Every entry in this file is a machine-learned estimate of what the listed functional would return, not a calculated or measured result. Some random noise has been added.

Result for Mg at a site normally held by Ti and the vanadium interstitial in adjacent positions in the rutile TiO2 lattice, surrogate HSE06 level, pair binding energy (energy of the isolated neutral defects minus that of the neutral pair): 4.8 eV.
The value we adopt for the surrogate HSE06 binding energy (separated minus paired, all defects neutral) of the nearest-neighbour pair of one C atom in place of a host N atom and a single As atom replacing N in Si3N4 is 1.2 eV.
The stepwise interstitial binding energy obtained with surrogate HSE06 for an extra Mn atom between lattice sites trapped by a monovacancy with three Sn substituted in its first shell in Si (remark: all defects neutral) is about 2.1 eV.
The predicted binding energy (energy released when two neutral defects form a neutral pair) for the Bi_O substitutional defect adjacent to interstitial Ta in rhombohedral LaAlO3, using surrogate HSE06, is about 4.7 eV.
Note on H at an interstitial site at the plane of contact between TiSi2 and Ge(111) (remark: an idealized interface): energy of segregation (dopant at the optimal interface site minus dopant in the semiconductor) with surrogate r2SCAN is -1.1 eV.
With surrogate HSE06, the pair stabilization energy (energy saved by combining two neutral defects into a neutral complex) for the As-on-Mo substitution with an adsorbed W atom as its nearest neighbour in monolayer MoS2 is 2.8 eV.
The short answer is that the surrogate HSE06 neutral complex binding energy for a defect pair in θ-Al2O3 with one Ba atom in place of a host Al atom next to the W_i defect is 6.0 eV.
Checked the surrogate r2SCAN dopant segregation energy (best interface site relative to the semiconductor interior, negative if the interface is preferred) for Zn occupying one Ge site at the Ag (fcc)/Ge(110) interface (remark: an idealized interface) and got -0.5 eV.
This section concerns a film of TiN(001) on C-ended W2C(110) (ζ-Fe2N structure) with 1.1e15 Al atoms per square centimetre at the interface (remark: not checked against measurements), whose relaxed work of separation (cost per unit area of detaching the film, with the impurity on the more favourable face) in surrogate r2SCAN is about 1.2 J/m².
Note on a pair of adjacent defects in SiGe (F-43m) comprising one P atom in place of a host Ge atom and the Re-on-Si substitution: neutral-pair binding energy (positive when the pair is more stable than its separate neutral parts) with surrogate HSE06 is 1.8 eV.
Entry for NiGe on Si(001) with the Zn interstitial at the interface (remark: an idealized interface): surrogate r2SCAN interfacial dopant segregation energy = -1.9 eV.
In surrogate r2SCAN, the work of separation (relaxed, with the impurity staying on whichever surface gives the lower energy) associated with an interface holding O at a coverage of 0.43 ML between Sc(0001) and TaN-ended ε-TaN-type TaN(0001) (remark: not checked against measurements) is 4.4 J/m².
The surrogate HSE06 binding energy (neutral pair relative to its separate neutral parts, positive if bound) for one Li atom in an interstitial position directly beside a single Mn atom replacing Hf in HfZrO4 is 5.12 eV.
